This document contains no calculations or measurements, only machine-learned estimates of what each named method would give. Some random noise has been added.

Going by ML-HSE06, the neutral-pair binding energy for a pair of adjacent defects in AlN (P63mc) comprising vanadium on the Al sublattice and one Pt atom in place of a host Al atom should be 1.2 eV.
In the case of the first-neighbour pair formed by the P_Si substitutional defect and the N_i defect in HfSiO4, the binding energy (cost of moving the two defects far apart, all species neutral) from ML-HSE06 is about 4.1 eV.
ML-HSE06 | one Fe atom in an interstitial position and a single As atom replacing Zr side by side in monoclinic ZrO2 | pair dissociation energy (energy needed to split the neutral pair into isolated neutral defects) | 2.82 eV
Question: For Ru occupying one Ce site next to Li occupying one Ce site in fluorite CeO2, what is the pairing energy (isolated neutral defects minus neutral pair, positive if bound) in ML-HSE06? Answer: 0.6 eV.
Checked the ML-HSE06 defect-pair binding energy for Ti at an interstitial site paired with substitutional N on the O site at nearest-neighbour distance in rhombohedral LaAlO3 (remark: all defects neutral) and got about 4.3 eV.
